# Machine-learning estimates for known or invented materials (not simulated directly)

Crystal & Functional & Remark & Dielectric constant κ (static) \\
\hline
amorphous Ir65Si20La13Ti2 oxide & ML-r2SCAN meta-GGA & a learned potential made the glass & 13.4 \\
non-crystalline Ge$_{15}$S$_{32}$Sb$_{13}$Se$_{40}$ & ML-r2SCAN meta-GGA & a learned potential made the glass & 10.3 \\
non-crystalline Si$_{0.71}$Zr$_{0.22}$Al$_{0.07}$O$_{1.965}$ & ML-r2SCAN meta-GGA & a learned potential made the glass & 6.03 \\
amorphous Zn35Si35Co27Ge3 oxide & ML-r2SCAN meta-GGA & a learned potential made the glass & 8.6 \\
amorphous Si83Co17 oxynitride with 59% N & ML-r2SCAN meta-GGA & a learned potential made the glass & 7.7 \\
non-crystalline Ga$_{0.64}$Hf$_{0.22}$Sn$_{0.14}$O$_{1.68}$ & ML-r2SCAN meta-GGA & a learned potential made the glass & 13.5 \\
non-crystalline Al$_{0.56}$Si$_{0.41}$Ti$_{0.03}$O$_{1.72}$ & ML-r2SCAN meta-GGA & a learned potential made the glass & 6.38 \\
non-crystalline H$_7$N$_{22}$O$_6$Si$_{65}$ (ρ = 2.303 g/cm³) & ML-r2SCAN meta-GGA & a learned potential made the glass & 12.2 \\
non-crystalline In$_{0.45}$Ge$_{0.41}$Zn$_{0.14}$O$_{1.635}$ & ML-r2SCAN meta-GGA & a learned potential made the glass & 12.5 \\
amorphous Se63Na20Ge10P7 oxide & ML-r2SCAN meta-GGA & a learned potential made the glass & 8.2 \\
non-crystalline Ta$_{0.9}$Al$_{0.1}$O$_{2.4}$ & ML-r2SCAN meta-GGA & a learned potential made the glass & 17.0 \\
non-crystalline Nb$_{0.7}$Ti$_{0.3}$O$_{2.35}$ & ML-r2SCAN meta-GGA & a learned potential made the glass & 26.5 \\
amorphous Si66Ti17Sr17 oxynitride with 36% N & ML-r2SCAN meta-GGA & a learned potential made the glass & 9.9 \\
amorphous Ni36Si33Mo31 oxide & ML-r2SCAN meta-GGA & a learned potential made the glass & 8.1 \\
non-crystalline Si$_{0.78}$P$_{0.22}$O$_x$N$_y$ (N/(N+O) = 0.3) & ML-r2SCAN meta-GGA & a learned potential made the glass & 5.11 \\
non-crystalline Ga$_{35}$S$_{12}$Te$_{53}$ & ML-r2SCAN meta-GGA & a learned potential made the glass & 16.9 \\
non-crystalline Si$_{0.45}$Hf$_{0.27}$Zr$_{0.17}$Al$_{0.11}$O$_{1.945}$ & ML-r2SCAN meta-GGA & a learned potential made the glass & 9.5 \\
amorphous B49H51 at 1.820 g/cm³ & ML-r2SCAN meta-GGA & a learned potential made the glass & 6.90 \\
non-crystalline Ta$_{0.45}$Nb$_{0.24}$Ge$_{0.16}$Si$_{0.15}$O$_{2.345}$ & ML-r2SCAN meta-GGA & a learned potential made the glass & 13.7 \\
non-crystalline Sn$_{0.62}$Ga$_{0.19}$Ge$_{0.19}$O$_{1.905}$ & ML-r2SCAN meta-GGA & a learned potential made the glass & 13.1 \\
non-crystalline As$_{45}$Sb$_{20}$Se$_{35}$ & ML-r2SCAN meta-GGA & a learned potential made the glass & 19.4 \\
amorphous Ga67Al33 oxide & ML-r2SCAN meta-GGA & a learned potential made the glass & 10.4 \\
amorphous Zn29Al28Ga21Ge22 oxide & ML-r2SCAN meta-GGA & a learned potential made the glass & 10.1 \\
non-crystalline Al$_{0.68}$Hf$_{0.15}$La$_{0.09}$Si$_{0.08}$O$_x$N$_y$ (N/(N+O) = 0.5) & ML-r2SCAN meta-GGA & a learned potential made the glass & 13.2 \\